ML estimates for possibly hypothetical materials (not first-principles results):

## a-Si$_{0.7}$Sr$_{0.3}$O$_{1.7}$/SiGe$_{3}$ interface
ML-r2SCAN with hybrid band edges results
remark: a learned potential made the glass; this method failed a lab check
conduction-band edge of the insulator above that of the semiconductor: 3.13 eV

## CsErCdTe$_{3}$ (Cmcm, no. 63), Cd$_{\mathrm{Er}}$ defect
ML-r2SCAN+rVV10 with HSE06 band edges results
remark: further charges may be stable; 4f levels left out
(-/0) thermodynamic transition level above the valence band edge: 0.34 eV

## Ba7Si(BO3)6 (P3m1)
ML-r²SCAN results
remark: without LO-TO splitting
ω$_{max}$(Γ): 1345 cm-1

## Bi$_{2}$LaO$_{4}$Br (P4/mmm, no. 123)
ML-HSE06 results
estimated electronic band gap: 2.14 eV

## Pt (111) on a NiSi$_{2}$ (111) substrate
ML-r2SCAN+rVV10 results
remark: this method failed a lab check
interfacial cleavage energy: 4.01 J m⁻²

## P42/nmc ZrO2(001) on P4mm BaTiO3(100)
ML-r2SCAN+rVV10 with HSE06 band edges results
valence-band edge of the film above that of the substrate: -1.10 eV

## cesium hexafluoroarsenate (R$\bar{3}$, no. 148)
ML-r²SCAN results
optical dielectric constant: 1.97

## a-SiO$_{2}$/(Zr,Ba)O$_{x}$/a-HfO$_{2}$ (Zr:Ba = 75:25 in the interlayer)
ML-r²SCAN results
remark: a learned potential made the glass; this method failed a lab check; the HfO2 is largely crystalline
ΔV$_{T}$: -0.530 V

## KMg$_{6}$CrSn$_{8}$(AsO$_{3}$)$_{16}$ (R$\bar{3}$, no. 148)
ML-r²SCAN results
electronic dielectric permittivity ε$_{el}$ (r2SCAN meta-GGA): 3.75

## trigonal Ge$_{3}$N$_{4}$ (10$\bar{1}$0)/orthorhombic Sr$_{3}$P$_{4}$ (010) heterointerface
ML-r2SCAN+rVV10 with HSE06 band edges results
valence-band edge of the film above that of the substrate: -1.50 eV

## Fm-3m Cu(110) on P42/nmc HgI2(001)
ML-r2SCAN+rVV10 with HSE06 band edges results
remark: this method failed a lab check
n-type Schottky barrier height: 0.09 eV

## calcium pyroniobate (P$\bar{6}$2m, no. 189), O$_{\mathrm{i}}$ defect
ML-DD-RSH-CAM results
remark: further charges may be stable
(0/+) thermodynamic transition level above the valence band edge: 2.05 eV

## Ta$_{3}$SbMo$_{2}$O$_{16}$ (P1, no. 1)
ML-r²SCAN results
valence-band hole effective mass: 5.4 m_e

## BaAg$_{2}$P$_{4}$O$_{12}$ (P$\bar{1}$, no. 2)
ML-r²SCAN results
average electron effective mass: 0.56 m_e

## CdSe/ZnSe heterojunction on Zn$_{0.75}$Mg$_{0.25}$S(001)
ML-HSE06+SOC results
remark: this method failed a lab check
conduction-band edge of the second layer above that of the first layer: 0.96 eV

## SrZnPF (P4/nmm), Li on Zn's site, in the growth that favours it most
ML-r2SCAN with HSE06 band edges results
remark: further charges may be stable
formation energy for E$_{F}$ in the middle of the band gap: -0.35 eV

## FeTiO3 (Pnma), O migration by the interstitial mechanism, charge: -2, path: the easiest
ML-HSE06 on a learned potential's paths results
migration energy: 0.59 eV

## a-Si$_{0.6}$La$_{0.4}$O$_{1.8}$/InAs interface
ML-r2SCAN with hybrid band edges results
remark: a learned potential made the glass; this method failed a lab check
conduction-band edge of the insulator above that of the semiconductor: 4.32 eV

## RbKMg$_{2}$P$_{2}$ (P4mm, no. 99)
ML-r2SCAN+rVV10 results
bulk modulus K: 31.0 GPa

## amorphous Te-Al (16 at.% Al, balance Te)
an ML model of a learned potential results
density: 5.35 g/cm³

## Pt$_{3}$AgH (P$\bar{3}$1m, no. 162), (0001) face
ML-r²SCAN results
electron work function: 5.44 eV

## Nd$_{2}$Cd$_{6}$Se$_{9}$ (P$\bar{3}$1m, no. 162), V$_{\mathrm{Cd}}$ defect
ML-r2SCAN with HSE06 band edges results
remark: further charges may be stable; 4f levels left out
(-/0) thermodynamic transition level above the valence band edge: 0.27 eV

## AgMnGe$_{22}$O$_{47}$ (Pm, no. 6)
ML-HSE06 results
estimated electronic band gap: 1.99 eV

## a-Nd$_{0.6}$Al$_{0.4}$O$_{1.5}$/4H-SiC interface
ML-r2SCAN with hybrid band edges results
remark: a learned potential made the glass; this method failed a lab check; 4f levels left out
conduction-band edge of the insulator above that of the semiconductor: 0.56 eV